Rough figures, taken from calculations and perturbed at random

w-aluminium nitride, hafnium replacing aluminum neighboring gallium replacing aluminum (HfAl–GaAl) by approximate HSE06 => E_bind (Ga_Al⁰ + Hf_Al¹⁻ → (Ga_Al–Hf_Al)¹⁻, positive = bound) 0.53 eV
4H-carborundum, silicon divacancy (VSi–VSi) by approximate HSE06 (remark: v_Si–v_Si(0) can rearrange into a lower defect; v_Si can rearrange into a lower defect) => E_bind (Fermi level at the valence band maximum, positive = bound) 0.12 eV
zinc-blende gallium monophosphide in F4̄3m, cubic, hydrogen at an interstitial site neighboring nitrogen replacing phosphorus (Hᵢ–N_P) by approximate HSE06 => E_bind (N_P⁰ + Hᵢ⁰ → (N_P–Hᵢ)⁰, positive = bound) 1.24 eV
m-zirconium(IV) oxide, silicon replacing zirconium neighboring chlorine replacing oxygen (SiZr–ClO) by approximate HSE06 (remark: Cl_O–Si_Zr(+5) can rearrange into a lower defect; Cl_O–Si_Zr(+5) may not be converged; the host may rearrange around Cl_O–Si_Zr(+5); the host may rearrange around Cl_O(+3)) => E_bind (Cl_O³⁺ + Si_Zr¹⁺ + h⁺ → (Cl_O–Si_Zr)⁵⁺, positive = bound) 0.55 eV
hafnium zirconate (HfZrO₄) in Pc, monoclinic, scandium replacing hafnium neighboring lanthanum replacing zirconium (ScHf–LaZr), modeled as an ordered alloy by approximate HSE06 => E_bind (neutral defects, positive = bound) 1.26 eV
h-BN in P63/mmc, Al on B's site next to Al on B's site by approximate HSE06 (remark: Al_B–Al_B(0) has rearranged away from the named sites) => E_bind (Fermi level in the middle of the gap, positive = bound) 0.32 eV
beta-gallium sesquioxide, titanium replacing gallium neighboring aluminum replacing gallium (TiGa–AlGa) by approximate HSE06 => E_bind (neutral defects, positive = bound) -0.18 eV
bixbyite diindium trioxide in Ia3̄, cubic, nitrogen replacing oxygen neighboring fluorine replacing oxygen (NO–FO) by approximate HSE06 => E_bind (F_O¹⁺ + N_O¹⁺ → (F_O–N_O)²⁺, positive = bound) -0.47 eV
molybdenite (moly disulfide) in P6₃/mmc, hexagonal, sulfur vacancy neighboring phosphorus replacing sulfur (VS–PS) by approximate HSE06 (remark: P_S–v_S(-2) has its parts in two layers) => E_bind (P_S¹⁻ + V_S¹⁻ → (P_S–V_S)²⁻, positive = bound) -0.19 eV
cubic gallium monoarsenide, tellurium replacing arsenic neighboring selenium replacing arsenic (TeAs–SeAs) by approximate HSE06 => E_bind (neutral defects, positive = bound) -0.1 eV
α-aluminum(III) oxide, hydrogen at an interstitial site neighboring an aluminum vacancy (Hᵢ–V_Al) by approximate HSE06 (remark: the host may rearrange around v_Al–H_i(+1); v_Al can rearrange into a lower defect) => E_bind (V_Al⁰ + Hᵢ¹⁺ → (V_Al–Hᵢ)¹⁺, positive = bound) 2.05 eV
diamond cubic Si in Fd-3m, Zn on Si's site next to interstitial Li by approximate HSE06 => E_bind (neutral defects, positive = bound) 1.8 eV
zinc-blende SiGe, antimony replacing silicon neighboring phosphorus replacing germanium (SbSi–PGe), modeled as an ordered alloy by approximate HSE06 => E_bind (P_Ge¹⁺ + Sb_Si¹⁺ + 2 e⁻ → (P_Ge–Sb_Si)⁰, positive = bound) 0.64 eV
monoclinic hafnium(IV) oxide in P2₁/c, monoclinic, tin replacing hafnium neighboring lutetium replacing hafnium (SnHf–LuHf) by approximate HSE06 => E_bind (Fermi level in the middle of the gap, positive = bound) -0.26 eV
rutile tin(IV) oxide, zinc replacing tin neighboring antimony replacing tin (ZnSn–SbSn) by approximate HSE06 => E_bind (Sb_Sn¹⁺ + Zn_Sn¹⁻ → (Sb_Sn–Zn_Sn)⁰, positive = bound) 0.34 eV
C-type scandium sesquioxide, scandium–oxygen divacancy (VSc–VO) by approximate HSE06 => E_bind (neutral defects, positive = bound) 6.63 eV